Estimates from a network trained on simulations for real and hypothetical materials (not calculations).

At the ML-DFT-r2SCAN level, Pd7Ti (Fm-3m, #225) shows a plasma energy ħω_p of 4.20 eV.

At the ML-DFT-r2SCAN level, Ca6Ta4NbCu9P3 (R3m) shows a plasma energy ħω_p of 2.09 eV.

According to ML-DFT-r2SCAN, Rh2Cu3InSc3Hf3 (C2/m, #12) has a plasma energy ħω_p of 2.70 eV.

At the ML-DFT-r2SCAN level, UN (uranium nitride) (Fm-3m, #225) shows a plasma energy ħω_p of 4.23 eV.